| crystal | space group | case | functional | E_vac − EF [eV] |
|---|---|---|---|---|
| LaAcAl | Pnma | (101) surface | ML-r²SCAN | 2.8 |
| CdTh₂Sn₃(010) surface | Cmmm | - | ML-r²SCAN | 3.6 |